Machine-learning estimates for materials that may not exist (not calculations).

tetragonal MgZnGe2As4 [I-4], 300 K by ML-DFT-r2SCAN -> phonon frequency below which 90% of the heat is carried 99 cm⁻¹
rhombohedral Sr5Zn3Te8 [R-3m], 300 K by ML-r2SCAN+rVV10 -> phonon frequency below which 90% of the heat is carried 78 cm⁻¹
YBiTe3 [P21/m], at 300 K by ML-r2SCAN+rVV10 -> phonon frequency below which 90% of the heat is carried 69.0 cm⁻¹
orthorhombic Be3HgTe3Se [Iba2], 300 K by ML-DFT-r2SCAN -> phonon frequency below which 90% of the heat is carried 116 cm⁻¹
monoclinic CsKHo2C4O12 [P21], 300 K by ML-DFT-r2SCAN -> phonon frequency below which 90% of the heat is carried 140 cm⁻¹
trigonal Ag2PbSe2 [P-3m1], 300 K by ML-r2SCAN+rVV10 -> phonon frequency below which 90% of the heat is carried 116 cm⁻¹
trigonal Cs6AcP4Cl21 [P-3m1], 300 K by ML-r2SCAN+rVV10 -> phonon frequency below which 90% of the heat is carried 86 cm⁻¹
Na2PtS2 [Cmc21], at 300 K by ML-DFT-r2SCAN -> phonon frequency below which 90% of the heat is carried 141 cm⁻¹
orthorhombic Ca2TaO3N [Cmc21], 300 K by ML-DFT-r2SCAN -> phonon frequency below which 90% of the heat is carried 198 cm⁻¹
RbSb3Te4W3Se7 [P1], at 300 K by ML-r2SCAN+rVV10 -> phonon frequency below which 90% of the heat is carried 78 cm⁻¹
rhombohedral Ca10Ta3P21Se3 [R32], 300 K by ML-DFT-r2SCAN -> phonon frequency below which 90% of the heat is carried 127 cm⁻¹
monoclinic NaYMgMoO6 [P21], 300 K by ML-DFT-r2SCAN -> phonon frequency below which 90% of the heat is carried 160 cm⁻¹
monoclinic Bi2RuO6 [P21/c], 300 K by ML-DFT-r2SCAN -> phonon frequency below which 90% of the heat is carried 212 cm⁻¹
monoclinic Ba6Ti2Ga2Ge3N12 [Pm], 300 K by ML-DFT-r2SCAN -> phonon frequency below which 90% of the heat is carried 190 cm⁻¹
Fe7As9WO36 [Pccn], at 300 K by ML-DFT-r2SCAN -> phonon frequency below which 90% of the heat is carried 149 cm⁻¹
monoclinic C14H8N6O2 [P21/c], 300 K by ML-DFT-r2SCAN -> phonon frequency below which 90% of the heat is carried 158 cm⁻¹
hexagonal BaSrAs2 [P-62m], 300 K by ML-r2SCAN+rVV10 -> phonon frequency below which 90% of the heat is carried 96 cm⁻¹
Ba7La6Hf2Ta6Re2N28 [Ibam], at 300 K by ML-DFT-r2SCAN -> phonon frequency below which 90% of the heat is carried 264 cm⁻¹
orthorhombic Ca2OS [Pmmn], 300 K by ML-DFT-r2SCAN -> phonon frequency below which 90% of the heat is carried 249 cm⁻¹
BaGa2Se4 [P4/nbm], at 300 K by ML-r2SCAN+rVV10 -> phonon frequency below which 90% of the heat is carried 121 cm⁻¹
hexagonal MgZnHg2S4 [P63/m], 300 K by ML-r2SCAN+rVV10 -> phonon frequency below which 90% of the heat is carried 118 cm⁻¹
Bi2CuSnO6 [P21/m], at 300 K by ML-DFT-r2SCAN -> phonon frequency below which 90% of the heat is carried 231 cm⁻¹
orthorhombic BiMg2O2(AsO4) [Pnma], 300 K by ML-DFT-r2SCAN -> phonon frequency below which 90% of the heat is carried 254 cm⁻¹
tetragonal Li2CdSnTe4 [I-42m], 300 K by ML-r2SCAN+rVV10 -> phonon frequency below which 90% of the heat is carried 56.6 cm⁻¹
monoclinic Ni3NbO6 [P2/c], 300 K by ML-DFT-r2SCAN -> phonon frequency below which 90% of the heat is carried 185 cm⁻¹
monoclinic Ba2CeAsO6 [C2/m], 300 K by ML-r2SCAN+U -> phonon frequency below which 90% of the heat is carried 300 cm⁻¹
trigonal CaHgO2 [P-31m], 300 K by ML-DFT-r2SCAN -> phonon frequency below which 90% of the heat is carried 167 cm⁻¹
Rb2SeF6 [P-3m1], at 300 K by ML-DFT-r2SCAN -> phonon frequency below which 90% of the heat is carried 239 cm⁻¹
trigonal nickel thiogallate [P-3m1], 300 K by ML-r2SCAN+rVV10 -> phonon frequency below which 90% of the heat is carried 125 cm⁻¹
Sr2ZnZrS5 [Cmc21], at 300 K by ML-DFT-r2SCAN -> phonon frequency below which 90% of the heat is carried 137 cm⁻¹
monoclinic Mn2PdF6 [Cm], 300 K by ML-DFT-r2SCAN -> phonon frequency below which 90% of the heat is carried 159 cm⁻¹
trigonal BaPdGeO6 [P312], 300 K by ML-DFT-r2SCAN -> phonon frequency below which 90% of the heat is carried 168 cm⁻¹